Machine-learned estimates follow: all values approximate what the named method would give, and none is a calculation or measurement. Some random noise has been added.

For the RuAl(110)/α-MoB-structured WB(112) interface after the addition of 1.2e15 chlorine atoms per square centimetre (remark: this method has passed no lab check, and failed one on pairs that react), the relaxed work of adhesion expected from estimated r2SCAN+rVV10 is 1.15 J/m^2.
For the work of separation of a layer of Ru(0001) on a substrate of Fe2P-structured Pd₂Si(112̄1) with 7.5 oxygen atoms per square nanometre sandwiched between them (remark: this method has passed no lab check, and failed one on pairs that react), estimated r2SCAN+rVV10 yields about 1.94 J/m^2.
Within estimated r2SCAN+rVV10, the interfacial work of separation (both surfaces relaxed, impurity retained by the one that binds it more strongly) for NiAl(110) on ζ-Fe2N-structured Mo₂C(111) with oxygen at a dose of 3.1e14 cm^-2 between them (remark: this method has passed no lab check, and failed one on pairs that react) comes to 2.3 J/m^2.
Using estimated DFT (r2SCAN), we find that the relaxed work of separation (impurity left on the energetically preferred surface) for an interface holding 7.1e14 atoms/cm² of hydrogen between Pt(111) and fluorite-structured SrF₂(110) (remark: not checked against measurements) is about 0.30 J/m^2.
Estimated r2SCAN+rVV10 predicts the work of separation (relaxed, with the impurity staying on whichever surface gives the lower energy) for a layer of Pd(001) on a substrate of rutile-structured SnO₂(101) with boron at a coverage of 0.55 ML sandwiched between them (remark: this method failed a lab check: a work of adhesion's change between two substrates) to be 2.21 J/m^2.
If estimated DFT (r2SCAN) is used for Pd(111)/B-type pentoxide-structured Nb₂O₅(111) with fluorine at a dose of 1.1e15 cm^-2 between film and substrate (remark: not checked against measurements), the resulting work of separation (relaxed separated slabs minus the joined interface, per unit area, with the impurity on its preferred side) is about 0.86 J/m^2.
We consider a layer of Mo(110) on a substrate of B-type pentoxide-structured Nb₂O₅(111) with carbon at 0.86 monolayer coverage sandwiched between them (remark: this method failed a lab check: a work of adhesion's change between two substrates), for which the estimated r2SCAN+rVV10 relaxed separation energy per unit area is 0.91 J/m^2.
With exchange and correlation described by estimated r2SCAN+rVV10, the relaxed separation work (lower of the values for leaving the impurity on the film or on the substrate) for N-terminated antiperovskite-structured Ti₃AlN(001) covered first with 9.9e14 chlorine atoms per square centimetre and then with Cr(110) (remark: this method has passed no lab check, and failed one on pairs that react) is 0.72 J/m^2.
Using estimated DFT (r2SCAN), we find that the work of separation after relaxation for the W(110)/δ-MoN-structured MoN(101̄1) boundary decorated with 0.25 ML of titanium (remark: not checked against measurements) is 3.97 J/m^2.
For Cr(110)/TaN(110) (rock salt type) with boron at 1/2 monolayer coverage between film and substrate (remark: not checked against measurements), the estimated DFT (r2SCAN) work of separation (relaxed, with the impurity staying on whichever surface gives the lower energy) is about 4.2 J/m^2.
Entry for the Ir(001)/wurtzite-structured ZnO(101̄0) interface with 8.0e14 chlorine atoms per square centimetre (remark: this method failed a lab check: a work of adhesion's change between two substrates): estimated r2SCAN+rVV10 relaxed work of adhesion = 0.4 J/m^2.
For Ir(001) on antifluorite-structured Na₂O(111) with a sheet density of 5.8e14 carbon atoms per cm² trapped beneath the film (remark: not checked against measurements), the impurity-modified work of separation expected from estimated DFT (r2SCAN) is 0.5 J/m^2.
Estimated DFT (r2SCAN) predicts the work of separation after relaxation for a layer of Re(0001) on a substrate of Ta-terminated CuAl2-structured Ta₂B(001) with 11.0 manganese atoms per square nanometre sandwiched between them (remark: not checked against measurements) to be about 4.9 J/m^2.
For the interfacial work of separation (both surfaces relaxed, impurity retained by the one that binds it more strongly) of an overlayer of Au(001) on CrB-structured VB(111) with 1/3 ML of boron at the buried interface (remark: not checked against measurements), estimated DFT (r2SCAN) yields 2.3 J/m^2.
If you need the relaxed work of separation for Bi(0001) bonded to anti-rutile-structured Ti₂N(111) with chlorine at a coverage of 0.62 ML in between (remark: not checked against measurements), estimated DFT (r2SCAN) gives 0.1 J/m^2.
Applied to Sb(0001)/Mo-terminated cubic perovskite-structured SrMoO₃(001) with 1.4e15 phosphorus atoms per square centimetre between film and substrate (remark: this method has passed no lab check, and failed one on pairs that react), estimated r2SCAN+rVV10 gives the work of separation as 0.6 J/m^2.
The short answer is that the estimated DFT (r2SCAN) relaxed work of separation for Ag(111) on C40-structured VSi₂(112̄1) with chlorine impurities at 7.6e14 cm⁻² between them (remark: not checked against measurements) is 0.57 J/m^2.
For the relaxed adhesion energy (work per area to split the interface, minimized over which surface keeps the impurity) of the Au(111)/HfO₂(1̄11) (baddeleyite type) stack with 4.6 atoms/nm² of carbon between the layers (remark: not checked against measurements), estimated DFT (r2SCAN) yields about 0.0 J/m^2.
